Within ML-r²SCAN, melt-quenched amorphous magnesium silicon aluminum oxide (Mg0.8Si0.11Al0.09O1.155) (remark: a learned potential made the glass) is found to have a form. energy of -2.85 eV atom⁻¹.

amorphous Sc43Sr25Al24Si8 oxide was studied in ML-r²SCAN (remark: a learned potential made the glass), where its form. energy equals -3.38 eV atom⁻¹.

melt-quenched amorphous germanium tantalum oxide (Ta/(Ge+Ta) = 0.34) was studied in ML-r²SCAN (remark: a learned potential made the glass), where its form. energy equals -2.41 eV atom⁻¹.

amorphous Ti77Mg18Si5 oxide was studied in ML-r²SCAN (remark: a learned potential made the glass), where its form. energy equals -2.82 eV atom⁻¹.

melt-quenched amorphous aluminum silicon yttrium oxide (Si/(Al+Si+Y) = 0.34, Y/(Al+Si+Y) = 0.17) was studied in ML-r²SCAN (remark: a learned potential made the glass), where its form. energy equals -3.17 eV atom⁻¹.

Within ML-r2SCAN+D3, amorphous Ge22As11Te40Se27 (remark: a learned potential made the glass) is found to have a form. energy of -0.01 eV atom⁻¹.

amorphous Si71Al29 oxynitride with 27% N was studied in ML-r²SCAN (remark: a learned potential made the glass), where its form. energy equals -2.38 eV atom⁻¹.

Within ML-r²SCAN, melt-quenched amorphous tantalum silicon titanium scandium oxide (Si/(Ta+Si+Ti+Sc) = 0.41, Ti/(Ta+Si+Ti+Sc) = 0.09, Sc/(Ta+Si+Ti+Sc) = 0.08) (remark: a learned potential made the glass) is found to have a form. energy of -2.99 eV atom⁻¹.

amorphous Y35La29Ta19Se17 oxide was studied in ML-r²SCAN (remark: a learned potential made the glass), where its form. energy equals -3.18 eV atom⁻¹.

amorphous Ga11Ge5Sb5Te79 was studied in ML-r2SCAN+D3 (remark: a learned potential made the glass), where its form. energy equals -0.02 eV atom⁻¹.

Within ML-r2SCAN+D3, amorphous As20Te80 (remark: a learned potential made the glass) is found to have a form. energy of 0.12 eV atom⁻¹.

amorphous Ge44Si7Sb5S44 was studied in ML-r2SCAN+D3 (remark: a learned potential made the glass), where its form. energy equals -0.18 eV atom⁻¹.

melt-quenched amorphous SiAlLaON (25.3 at.% Si, 10.1 at.% Al, 3.5 at.% La, 40.9 at.% O and 20.1 at.% N) was studied in ML-r²SCAN (remark: a learned potential made the glass), where its form. energy equals -2.36 eV atom⁻¹.

amorphous Ge34As36S30 was studied in ML-r2SCAN+D3 (remark: a learned potential made the glass), where its form. energy equals -0.04 eV atom⁻¹.

melt-quenched amorphous S-Ga-Si (9 at.% Ga and 6 at.% Si, balance S) was studied in ML-r2SCAN+D3 (remark: a learned potential made the glass), where its form. energy equals -0.18 eV atom⁻¹.

amorphous As13Si10Te77 was studied in ML-r2SCAN+D3 (remark: a learned potential made the glass), where its form. energy equals 0.09 eV atom⁻¹.

Within ML-r2SCAN+D3, amorphous Ge10Te90 (remark: a learned potential made the glass) is found to have a form. energy of 0.10 eV atom⁻¹.

melt-quenched amorphous S-As-Si (36 at.% As and 5 at.% Si, balance S) was studied in ML-r2SCAN+D3 (remark: a learned potential made the glass), where its form. energy equals -0.15 eV atom⁻¹.

melt-quenched amorphous LaSiYON (28.9 at.% La, 8.5 at.% Si, 3.3 at.% Y, 47.5 at.% O and 11.9 at.% N) was studied in ML-r²SCAN (remark: a learned potential made the glass), where its form. energy equals -3.00 eV atom⁻¹.

amorphous Sb53La24Y23 oxide was studied in ML-r²SCAN (remark: a learned potential made the glass), where its form. energy equals -2.62 eV atom⁻¹.

melt-quenched amorphous Te-Sb-As-S-Se (31 at.% Sb, 12 at.% As, 8 at.% S and 6 at.% Se, balance Te) was studied in ML-r2SCAN+D3 (remark: a learned potential made the glass), where its form. energy equals -0.02 eV atom⁻¹.

Within ML-r2SCAN+D3, melt-quenched amorphous Ge-S-Ga (39 at.% S and 22 at.% Ga, balance Ge) (remark: a learned potential made the glass) is found to have a form. energy of -0.28 eV atom⁻¹.

Within ML-r²SCAN, melt-quenched amorphous magnesium silicon oxide (Si/(Mg+Si) = 0.44) (remark: a learned potential made the glass) is found to have a form. energy of -2.93 eV atom⁻¹.

melt-quenched amorphous TaLaON (22.7 at.% Ta, 11.7 at.% La, 47.9 at.% O and 17.7 at.% N) was studied in ML-r²SCAN (remark: a learned potential made the glass), where its form. energy equals -2.58 eV atom⁻¹.